Estimates, from a fitted model

For each compound: ML-estimated formation enthalpy per atom [eV/at.]; ML-estimated atomic volume Ω [Å³ per atom]; ML-estimated thermal conductivity λ [W/(m K)]
Pr2AlNbO7 | -3.5, 12.32, 1.30
TiP$_{0.1}$N$_{1.01}$O$_{0.1}$ | -1.7, 10.11, 12.6
ZrPt2S6 | -0.8, 19.92, 15.3
SeF$_4$ | -1.7, 15.68, 1.28
Mg(PO$_3$)$_2$ | -2.7, 11.58, 5.5
P-3m1 Sb3Zn2 | -0.09, 25.9, 4.81
Cr$_{1.74}$Er$_{0.3}$Se$_3$ | -0.9, 20.2, 1.65
Ho$_3$Ga$_2$ | -0.62, 25.1, 3.19
As$_5$Sb$_3$ | -0.05, 24.6, 7.2
Cs$_2$Y$_7$ | -0.01, 44.5, 3.47
TeS$_3$ | 0.00, 25.9, 1.60
Tm$_2$TiNi$_5$ | -0.49, 14.75, 14.5
K$_2$Gd$_4$MgO$_8$ | -3.3, 15.03, 1.78
PdSeF7 | -1.6, 15.03, 1.48
Tl$_4$S$_5$ | -0.27, 26.2, 0.56
FeH$_6$SeO$_7$ | -1.1, 9.69, 1.80
NaSiAgBi$_3$HO$_8$ | -1.6, 14.04, 0.82
NiN | 0.13, 8.90, 42.1
ReF$_4$BrO$_4$ | -1.3, 15.09, 1.09
Al$_2$ZnCr$_2$PbS$_8$ | -1.0, 20.0, 1.04
CsBiCl$_4$ | -1.5, 33.0, 0.353
RbLiYCoO$_4$ | -2.3, 13.24, 2.66
Se$_4$FeSnAg$_2$ | -0.31, 25.8, 0.72
ClF | -0.50, 20.0, 1.77
Sc$_5$Ge$_3$ | -1.0, 20.0, 3.56
In$_3$RhS$_6$ | -0.68, 20.8, 1.91
Cr$_2$GeTe$_2$Se$_3$ | -0.44, 23.4, 1.40
HfCu$_3$ | -0.17, 14.08, 37.4
K6WN4 | -0.40, 21.4, 1.90
Mn$_8$Cu$_5$ | -0.01, 13.48, 27.3
CsMgH$_3$ | -0.35, 17.46, 2.99
Tb$_2$AsH$_{11}$ | -0.29, 9.52, 2.84